{"compound": "Ca8Sb5I", "space_group": "I-4", "method": "ML-r2SCAN+rVV10 shifted to the HSE06 gap", "optical anisotropy Δn (589 nm)": 0.100}
{"compound": "C₉H₁₄Cl₂Sb₄", "space_group": "#11", "method": "ML-r2SCAN+rVV10 shifted to the HSE06 gap", "optical anisotropy Δn (589 nm)": 0.34}
{"compound": "SSe₂Sr₄Te", "space_group": "#74", "method": "ML-r2SCAN+rVV10 shifted to the HSE06 gap", "optical anisotropy Δn (589 nm)": 0.0034}
{"compound": "Cs₂HMgSb", "space_group": "#11", "method": "ML-r2SCAN+rVV10 shifted to the HSE06 gap", "optical anisotropy Δn (589 nm)": 0.45}
{"compound": "Ag₈Cl₇Re₃S₅", "space_group": "#25", "method": "ML-r2SCAN shifted to the HSE06 gap", "optical anisotropy Δn (589 nm)": 0.156}
{"compound": "CsH2Br", "space_group": "Pmmn", "method": "ML-r2SCAN+rVV10 shifted to the HSE06 gap", "optical anisotropy Δn (589 nm)": 0.035}
{"compound": "AtOY", "space_group": "#129", "method": "ML-r2SCAN+rVV10 shifted to the HSE06 gap", "optical anisotropy Δn (589 nm)": 0.153}
{"compound": "Ba5Sn2Te2", "space_group": "Cmce", "method": "ML-r2SCAN+rVV10 shifted to the HSE06 gap", "optical anisotropy Δn (589 nm)": 0.49}